ML-r²SCAN gives tetragonal Ca2Cu2SbAsF2 (space group P4/nmm) a bulk modulus of elasticity of 71 GPa.

ML-r²SCAN predicts that orthorhombic Hf2Sc2Ag3Pt2 (space group Pmma) has a bulk modulus of elasticity of 123 GPa.

ML-r²SCAN predicts that orthorhombic CaMgSi (space group Pnma) has a bulk modulus of elasticity of 54 GPa.

ML-r²SCAN predicts that Nb4Ni (space group Fmmm) has a bulk modulus of elasticity of 181 GPa.

ML-r²SCAN gives hexagonal Zr2Ir3Ga (space group P63/mmc) a bulk modulus of elasticity of 221 GPa.

ML-r²SCAN predicts that triclinic Li2Pd5Si4O14 (space group P-1) has a bulk modulus of elasticity of 62 GPa.

ML-r²SCAN gives tetragonal HfZn3Ga3Ni6Sn (space group P4mm) a bulk modulus of elasticity of 149 GPa.

ML-r²SCAN predicts that orthorhombic MnWB2 (space group Amm2) has a bulk modulus of elasticity of 283 GPa.

ML-r²SCAN gives monoclinic LaAs3O9 (space group C2/m) a bulk modulus of elasticity of 87 GPa.

ML-r²SCAN gives monoclinic Sr2Ti10Al26CuPt (space group Cm) a bulk modulus of elasticity of 100 GPa.

ML-r²SCAN predicts that tetragonal Ba2Pt3RhSi4 (space group P-4m2) has a bulk modulus of elasticity of 100 GPa.

ML-r²SCAN predicts that tetragonal LaMgCrPt2 (space group I-4m2) has a bulk modulus of elasticity of 99 GPa.

ML-r²SCAN gives monoclinic CoCr4Ga (space group C2/m) a bulk modulus of elasticity of 113 GPa.

ML-r²SCAN predicts that DyRh3Ga2 (space group P6/mmm) has a bulk modulus of elasticity of 165 GPa.

ML-r²SCAN+rVV10 predicts that BiTiSe2 (space group P2/c) has a bulk modulus of elasticity of 57 GPa.

ML-r²SCAN predicts that tetragonal LaCu2Ge2 (space group I4/mmm) has a bulk modulus of elasticity of 101 GPa.

ML-r²SCAN predicts that Co5NiS8 (space group F-43m) has a bulk modulus of elasticity of 112 GPa.

ML-r²SCAN+rVV10 predicts that orthorhombic Ta3Cl7 (space group Cmce) has a bulk modulus of elasticity of 23 GPa.

ML-r²SCAN+rVV10 predicts that orthorhombic BaSrCaF (space group Cmmm) has a bulk modulus of elasticity of 19 GPa.

ML-r²SCAN+U predicts that orthorhombic SrV(BO3)2 (space group Pmm2) has a bulk modulus of elasticity of 95 GPa.

ML-r²SCAN predicts that orthorhombic CaZrScRu (space group Cmcm) has a bulk modulus of elasticity of 55 GPa.

ML-r²SCAN gives Mg2Cu3GaGe4 (space group P-6m2) a bulk modulus of elasticity of 84 GPa.

ML-r²SCAN gives rhombohedral Mg4SbCu2 (space group R-3m) a bulk modulus of elasticity of 54 GPa.

ML-r²SCAN predicts that tetragonal SrZnF4 (space group I4/mcm) has a bulk modulus of elasticity of 70 GPa.

ML-r²SCAN+rVV10 predicts that cubic K2NaGdCl6 (space group Fm-3m) has a bulk modulus of elasticity of 25 GPa.

ML-r²SCAN predicts that MgZrZn2Ga (space group Cmcm) has a bulk modulus of elasticity of 90 GPa.

ML-r²SCAN predicts that Sc3Zn2Sn (space group Cmmm) has a bulk modulus of elasticity of 79 GPa.

ML-r²SCAN predicts that monoclinic In2AlSbSe6 (space group C2/c) has a bulk modulus of elasticity of 19 GPa.

ML-r²SCAN+rVV10 predicts that orthorhombic LiAlSeS (space group I212121) has a bulk modulus of elasticity of 44 GPa.

ML-r²SCAN predicts that hexagonal TmSn3Ni2 (space group P6/mmm) has a bulk modulus of elasticity of 98 GPa.

ML-r²SCAN gives orthorhombic Au3Y3Sn4 (space group Amm2) a bulk modulus of elasticity of 83 GPa.

ML-r²SCAN gives hexagonal Nb2PtC (space group P63/mmc) a bulk modulus of elasticity of 242 GPa.